# ML estimates for possibly hypothetical materials (not calculations)

crystal	space group	case	method	result
K₂Nb₆VCl₁₈	R-3, #148	-	ML-r2SCAN+U	hole effective mass mh* 6 m0
RbTl₂TiF₆	P-1, #2	-	ML-r2SCAN+U+rVV10	hole effective mass mh* 24 m0
Sr₄Sb₂Te	I-42d, #122	-	ML-r2SCAN+rVV10	hole effective mass mh* 0.6 m0
CaMn₂As₂	I4/mmm, #139	-	ML-DFT-r2SCAN	hole effective mass mh* 0.8 m0
Ca4Cu3Ge5Au3Se17	P-1	-	ML-r2SCAN+rVV10	hole effective mass mh* 1.8 m0
PbZrO₄	R-3, #148	-	ML-r2SCAN+rVV10	hole effective mass mh* 4 m0
Ba₆Zn₂CuP₃O₃	P-1, #2	-	ML-DFT-r2SCAN	hole effective mass mh* 0.9 m0
K₆Cd₃Si₃Te₄Se₈	P-1, #2	-	ML-r2SCAN+rVV10	hole effective mass mh* 2.1 m0
AgTmOTe	P4/nmm	-	ML-DFT-r2SCAN	hole effective mass mh* 0.5 m0
FrBa2Co2F9	R3m	-	ML-r2SCAN+U+rVV10	hole effective mass mh* 35 m0
Zn₂SrMoO₆	C2/m, #12	-	ML-DFT-r2SCAN	hole effective mass mh* 2.4 m0
Rb₂GeBr₄	P-1, #2	-	ML-r2SCAN+rVV10	hole effective mass mh* 3 m0
SnTaF₇	P2₁/m, #11	-	ML-DFT-r2SCAN	hole effective mass mh* 3 m0
K₃NaPuZr₃Ag₄S₁₂	P2₁/m, #11	carriers: holes	ML-HSE06 with spin-orbit coupling where it matters, averaged at 300 K, over all directions	HSE06 mean hole effective mass mh* 0.9 m0
CsK₂PuGaO₆	Immm, #71	-	ML-DFT-r2SCAN	hole effective mass mh* 10 m0
ordered Mg₀.₇₅Cd₀.₂₅S	Pmn2₁, #31	-	ML-DFT-r2SCAN	hole effective mass mh* 1.8 m0